Properties predicted by machine learning for known or invented materials (not simulated directly)

compound	theory	potential step due to the interface dipole [eV]
cubic TiN(100) on rhombohedral Al2O3(0001)	ML-r2SCAN+rVV10	-0.11
P42/mnm RuO2(110) on P-3m1 Ag2BaS2(0001)	ML-r2SCAN+rVV10	0.64
hexagonal MoTe2(0001) on orthorhombic Bi2TeO6(010)	ML-r2SCAN+rVV10	-0.81
R3m InSe(0001) on Fm-3m NaH(100)	ML-r2SCAN+rVV10	0.19
F-43m GaP(110) on Cmc21 BaZnF4(110)	ML-r2SCAN+rVV10	1.17
Pnma Cs2S(001) on Ia-3d Y3Al5O12(110)	ML-r2SCAN+rVV10	-0.97
orthorhombic PtGeSe(010) on rhombohedral MgCO3(10-14)	ML-r2SCAN+rVV10	0.07
cubic AlAs(110) on rhombohedral RbHoSe2(10-14), coincidence cell 3	ML-r2SCAN+rVV10	1.22
fcc Cu(111) on monoclinic Cu2SiSe3(010)	ML-r2SCAN+rVV10	0.16
Fm-3m Na2Se(110) on I41/amd HfSiO4(101)	ML-r2SCAN+rVV10	0.35
orthorhombic Ca2SnO4(010) on orthorhombic KO(111)	ML-r2SCAN+rVV10	2.19
L12 ThRh3(110) on cubic BaO(100), coincidence cell 2	ML-r2SCAN+rVV10	2.59
tetragonal Mo3B2(110) on zircon-type HfSiO4(101), coincidence cell 2	ML-r2SCAN+rVV10	1.63
orthorhombic ZnCl2(010) on orthorhombic MoO3(100)	ML-r2SCAN+rVV10	0.71
monoclinic Pt6Si5(001) on rhombohedral SrZrN2(10-14), coincidence cell 2	ML-r2SCAN+rVV10	2.90
rhombohedral Ni3C(01-12) on orthorhombic SnS(100)	ML-r2SCAN+rVV10	0.69